Rough figures, taken from calculations and perturbed at random.

The value we adopt for the approximate PBE0 (1-/0) acceptor level above the valence band of interstitial H in BN (F-43m) is about 4.29 eV.
Approximate hybrid DFT (HSE06) | migration of the O_N–V_N pair in zinc-blende boron nitride (doubly positive) (remark: The guest and the vacancy have formal charges of one sign, so they may repel, and be kept together only by the definition) | highest TS energy among impurity hops | 6.3 eV
What does approximate DFT (r2SCAN) give for the interfacial segregation energy (Si bulk reference) of Ga_Ge or Ga_Si at the Si0.75Ge0.25/Si(001) interface (1.69×10¹⁴ atoms/cm²) (remark: the alloy is an ordered stand-in)? -0.12 eV.
With exchange and correlation described by approximate r2SCAN (VASP, relaxed), the change in electron barrier height (ΔΦ_B,n) for a substitutional indium impurity at the amorphous-Ti0.50Si0.50-on-Si contact (sample 19, atomic plane 2, Si site 4, first shell of 1 Ti and 4 Si) is 0.3 eV.
